Surrogate-model predictions for possibly hypothetical materials:

Within ML-r2SCAN with HSE06 band edges, Mo on Zn's site in Zn2MoO5 [Ama2] (remark: further charges may be stable) is found to have an E(+/0) - E_VBM of 3.46 eV.